ML-r2SCAN meta-GGA predicts that Pd5Cu2Ga [Pbam] has a Drude plasma energy ħΩ_p of 4.4 eV. ML-r2SCAN+rVV10 predicts that Rb3KPd2As2 (10-1) [No. 6] has an electron work function of 1.9 eV. ML-r2SCAN meta-GGA gives Si(111) contacted by RuO2, with Pt segregation a specific interfacial energy of -4.7 J m⁻². ML-r2SCAN meta-GGA predicts that a single germanium impurity atom in La (lanthanum metal) [No. 225] has a solution energy relative to the elemental solute of -1.4 eV. ML-r2SCAN+rVV10 with HSE06 band edges predicts that Pmn21 AgCu2PS4(110) on P3221 SiO2(10-10) has a valence band step from SiO2 to AgCu2PS4 of 3.5 eV. ML-r2SCAN meta-GGA gives WGe2 on GaN(0001) a specific interfacial energy of 1.8 J m⁻². ML-HSE06 hybrid DFT predicts that Y16MnGa15O48 [No. 6] has a predicted E_gap of 3.3 eV. ML-r2SCAN meta-GGA predicts that non-crystalline HfNaOx (Hf:Na = 93:7) (remark: a learned potential made the glass) has a static dielectric constant ε_0 of 18.